Estimated by a model fitted to DFT

According to ML-predicted r2SCAN+rVV10, Fd-3m Fe3O4(111) on P63/mmc TaS2(0001) has an ideal work of separation of 1.7 J m⁻².
According to ML-predicted r2SCAN+rVV10, a PdTe(10-10) (P63/mmc)/InGaAs2(100) (P-4m2) [zincblende (110)] junction (remark: this method failed a lab check: work of separation) has an ideal work of separation of 1.04 J m⁻².
According to ML-predicted r2SCAN+rVV10, a Nb3Ge(111) (Pm-3n)/AlNbO4(001) (C2/m) junction (remark: this method failed a lab check: work of separation) has an ideal work of separation of 1.33 J m⁻².
According to ML-predicted r2SCAN+rVV10, Fm-3m Au(110) on R-3m RbHoS2(0001) (remark: this method failed a lab check: work of separation) has an ideal work of separation of 0.4 J m⁻².
At the ML-predicted r2SCAN+rVV10 level, a CuAl(10-1) (C2/m)/RuAl2(001) (Fddd) junction (remark: this method failed a lab check: work of separation) shows an ideal work of separation of 2.86 J m⁻².
At the ML-predicted r2SCAN+rVV10 level, a TaGe2(10-10) (P6222)/NaBr(110) (Fm-3m) junction (remark: this method failed a lab check: work of separation) shows an ideal work of separation of 0.63 J m⁻².
According to ML-predicted r2SCAN+rVV10, a BaNb4O6(001) (P4/mmm)/Ca3PN(100) (Pm-3m) junction (remark: this method failed a lab check: work of separation) has an ideal work of separation of 1.94 J m⁻².
At the ML-predicted r2SCAN+rVV10 level, a Ni3C(10-14) (R-3c)/Ir(110) (Fm-3m) junction shows an ideal work of separation of 5.41 J m⁻².
According to ML-predicted r2SCAN+rVV10, Y(0001) on LaGaO3(120) (remark: this method failed a lab check: a work of adhesion's change between two substrates) has an ideal work of separation of 2.86 J m⁻².
According to ML-predicted r2SCAN+rVV10, an Ir2P(111) (Fm-3m)/Ir(111) (Fm-3m) junction has an ideal work of separation of 4.19 J m⁻².
At the ML-predicted r2SCAN+rVV10 level, R-3m KYS2(10-14) on P4/nmm ThOTe(001) shows an ideal work of separation of 0.41 J m⁻².
According to ML-predicted r2SCAN+rVV10, a TiO2(110) (P42/mnm)/CeO2(111) (Fm-3m) junction has an ideal work of separation of 1.05 J m⁻².
According to ML-predicted r2SCAN+rVV10, a WC(11-20) (P-6m2)/InBi(102) (P4/nmm) junction has an ideal work of separation of 2.15 J m⁻².
According to ML-predicted r2SCAN+rVV10, an Y2C(0001) (R-3m)/ScGe(010) (Cmcm) junction has an ideal work of separation of 1.64 J m⁻².
According to ML-predicted r2SCAN+rVV10, a HfC(100) (Fm-3m)/YNbO4(010) (C2/c) junction (remark: this method failed a lab check: work of separation) has an ideal work of separation of 0.84 J m⁻².
According to ML-predicted r2SCAN+rVV10, a GaAs(111)A (F-43m)/Si(111) (Fd-3m) junction has an ideal work of separation of 1.91 J m⁻².
At the ML-predicted r2SCAN+rVV10 level, a Nb3Au(100) (Pm-3n)/CaF2(110) (Fm-3m) junction (remark: this method failed a lab check: work of separation) shows an ideal work of separation of 1.11 J m⁻².
At the ML-predicted r2SCAN+rVV10 level, a ZnO(11-20) (P63mc)/BiFeO3(11-20) (R3c) junction shows an ideal work of separation of 1.56 J m⁻².
At the ML-predicted r2SCAN+rVV10 level, P63/mmc Be(10-10) on I4/mcm Nb5Ge3(110) shows an ideal work of separation of 4.05 J m⁻².
At the ML-predicted r2SCAN+rVV10 level, a CuS2(110) (Pa-3)/MgAu(110) (Pm-3m) junction shows an ideal work of separation of 1.44 J m⁻².
According to ML-predicted r2SCAN+rVV10, a P2O5(100) (Pnma)/BeS(100) (F-43m) junction has an ideal work of separation of 0.62 J m⁻².
At the ML-predicted r2SCAN+rVV10 level, a Ge3N4(10-10) (P31c)/BeTe(110) (F-43m) junction shows an ideal work of separation of 2.33 J m⁻².
At the ML-predicted r2SCAN+rVV10 level, a HgPo(100) (Fm-3m)/Na2PtO2(010) (Immm) junction (remark: this method failed a lab check: work of separation) shows an ideal work of separation of 0.94 J m⁻².
According to ML-predicted r2SCAN+rVV10, P4/mcc NbTe4(111) on R-3 La4Ti3O12(0001) (remark: this method failed a lab check: work of separation) has an ideal work of separation of 0.41 J m⁻².